formula & space group & system & functional & remark & result \\
\hline
amorphous alumina/CaRu interface, with 7 O/nm² at the interface & - & - & ML-r²SCAN & a learned potential made the glass & work of separation with slabs frozen at the interface geometry 2.37 J/m2 \\
monoclinic (SF$_6$)(F$_2$) & C2/c & - & ML-HSE06 & - & estimated energy gap 6.31 eV \\
monoclinic BaCaFeN$_2$ & C2/m & - & ML-r²SCAN & - & shear modulus μ 26.0 GPa \\
S in the Ru matrix (T = 400 K) & - & - & ML-r²SCAN & - & GB segregation free energy -1.71 eV \\
TiSe2O5 & C2/c & (100) surface, from the bulk band edges & ML-HSE06 & - & E$_{vac}$ − E$_{VBM}$ 6.50 eV \\
monoclinic Sn$_2$Ge$_4$Te$_2$Se$_3$O & P2$_1$ & - & ML-r2SCAN+rVV10 & - & shear modulus μ 16.7 GPa \\
a-(HfO$_2$)$_{0.476}$(ZrO$_2$)$_{0.303}$(Al$_2$O$_3$)$_{0.081}$(SiO$_2$)$_{0.141}$ & - & - & ML-r²SCAN & a learned potential made the glass & static dielectric constant 16.3 \\
rhombohedral ZnSnF$_6$ & R$\bar{3}$ & T/K = 300 & ML-r2SCAN+U & - & lattice thermal conductivity κ$_l$ in the absence of isotopic disorder 4.9 W/(m K) \\